Ba2Pd5Zn5 (space group P-3m1) by ML-DFT (r2SCAN) → ε″ (interband, 0.5 eV) 69
CaMg4Ir (space group Pmma) by ML-DFT (r2SCAN) → cohesive energy per atom 2.9 eV per atom
BaRh2Zn (space group Pmmn) by ML-DFT (r2SCAN) → maximum phonon gap width Δω_max 9 cm⁻¹
CuNiMo2O8 (space group C2/m) by ML-r2SCAN+U → width of the magnon spectrum 10 meV
Mn5Be5Si6 (space group Amm2) by ML-DFT (r2SCAN) → universal anisotropy index A^U 0.15
CaLaHOCl2 (space group P4/nmm) by ML-r2SCAN and HSE06 → ionic dielectric constant 9
Hf9Sc2Ga2N10 (space group P-6m2) by ML-DFT (PBEsol) → crystallographic density D_x 12 g cm⁻³
Hg4BeS5 (space group I-42d) by ML-DFT (r2SCAN) → absolute infrared intensity of the most intense band 1462 km/mol
La3LiSnSe7 (space group P6_3) by ML-hybrid DFT (HSE06) → estimated minimum direct band gap with spin-orbit coupling 2.4 eV
glassy Si₀.₂₉Sb₀.₁₄S₀.₅₇ by ML-r2SCAN+rVV10 (remark: a learned potential made the glass) → ⟨CN⟩ 3
ScMgAgSn (space group Pmmm) by ML-DFT (r2SCAN) → universal anisotropy index A^U 0.4
ZnBaF4 (space group I4_1/amd) by ML-r2SCAN+U → B 54 GPa
double perovskite Sr2LuNbO6 by ML-r2SCAN shifted to the HSE06 gap → estimated onset–gap separation (E_onset − E_gap) 0.20 eV
CaY4Si2Sn12 (space group I4/mmm) by ML-DFT (r2SCAN) → elastic modulus c33 93 GPa
Ca4B4O (space group P-3m1) by ML-DFT (r2SCAN) → Young modulus 88 GPa
FeCoGe2 (space group P-31m) by ML-DFT (r2SCAN) → elastic modulus c44 70 GPa